Estimates, from a fitted model

ML-estimated forbidden gap [electronvolts]:
Cs3In1.81Sb0.19Br9: 2.91
CeSeCl: 2.10
tetragonal InCuGeS4 [I-4, no. 82]: 2.24
orthorhombic CoF7RuTl [Cmcm, no. 63]: 2.18
Gd2HfS5: 1.54
Zn0.97Pd0.03GeP2: 1.93
Mg2FeOsO6: 1.03
SnHg3Se2Cl6: 2.93
TlBi0.35Sb0.65Te2: 0.14
K2La3Fe3Cl2O17: 2.40
ZrFS2: 1.98
Sr2MgS3: 4.11
SrTiSe2O: 0.58
C0.94P0.06: 2.51
tetragonal Bi2Cl0.74Br0.26IO2 [P4/nmm, no. 129]: 1.87
YN3O9: 4.77
K2Mg0.3Hg5.7S7: 1.70
N4NaO12Tb: 4.54
Cd0.5Fe0.5Ga2Se4: 1.98
PrNdSe3: 1.58
Ba3Se3ClO8: 4.49
BiSb3(CoO4)3: 2.39
rhombohedral RbZn2BCl2Te3 [R32, no. 155]: 3.18
EuTl2SiS4: 1.98
CrS3: 1.09
CsHf0.46W1.54O6: 3.53
TiMn0.12Se1.88O6: 2.79
W0.8Cr0.2O3: 2.47
Sb1.9As0.1O3: 3.32
CaLaGeH: 0.60
Ge1.5Tl0.4Se2.6: 1.91
BeTe0.2S0.8: 3.51